Output of a DFT surrogate for possibly hypothetical materials.

Task: estimate the ML model of a calculation of effective masses (r²SCAN on HSE06's structure, without spin-orbit coupling) result for BeCN$_{2}$ (space group I$\bar{4}$m2).
Answer: mean hole effective mass m$_{h}$* 1.1 m_0

Q: What does ML-r²SCAN give for MgH$_{4}$B$_{4}$O$_{6}$ (space group Pca2$_{1}$)?
A: The hole eff. mass is 7 m_0.

Q: What does ML-r²SCAN+rVV10 give for Rb2In2As2O (space group C2/m)?
A: The hole eff. mass is 0.9 m_0.

Task: estimate the ML-r²SCAN+rVV10 result for Ba9La2S12 (space group C2/m).
Answer: hole eff. mass 1.6 m_0

Q: What does ML-r²SCAN+rVV10 give for C$_{16}$H$_{14}$O$_{4}$Se$_{2}$ (space group P$\bar{1}$)?
A: The hole eff. mass is 4 m_0.

Task: estimate the ML-r²SCAN+U result for HTiO(AsO4) (space group P-1).
Answer: hole eff. mass 4 m_0

Task: estimate the ML-r²SCAN result for Zr2CoCuSn2 (space group Pm).
Answer: hole eff. mass 1.3 m_0

Q: What does ML-r²SCAN+rVV10 give for C$_{12}$H$_{4}$Li$_{2}$Br$_{2}$Cl$_{4}$ (space group C2/c)?
A: The hole eff. mass is 4 m_0.

Q: What does ML-r²SCAN+U give for ZrMn$_{8}$Br$_{9}$Cl$_{8}$F$_{3}$ (space group P3m1)?
A: The hole eff. mass is 5 m_0.

Task: estimate the ML-r²SCAN+rVV10 result for MgH$_{2}$Cl$_{2}$ (space group C2/m).
Answer: hole eff. mass 4 m_0

Q: What does ML-r²SCAN+rVV10 give for CsRb$_{3}$H$_{8}$Cl$_{12}$ (space group Immm)?
A: The hole eff. mass is 5 m_0.

Task: estimate the ML-r²SCAN+U+rVV10 result for Mg$_{3}$Mn$_{3}$Tl$_{8}$I$_{20}$ (space group P4$_{1}$).
Answer: hole eff. mass 1.6 m_0

Task: estimate the ML-r²SCAN result for AgScSe$_{2}$ (space group P$\bar{3}$m1).
Answer: hole eff. mass 0.4 m_0

Q: What does ML-r²SCAN+rVV10 give for C$_{12}$H$_{12}$O$_{4}$ (space group C2/m)?
A: The hole eff. mass is 4 m_0.

Task: estimate the ML-r²SCAN result for Hf$_{2}$Zr$_{3}$TiS$_{18}$ (space group P$\bar{1}$).
Answer: hole eff. mass 1.6 m_0

Q: What does ML-r²SCAN+rVV10 give for Ca$_{2}$ZnZrS$_{5}$ (space group P2)?
A: The hole eff. mass is 0.9 m_0.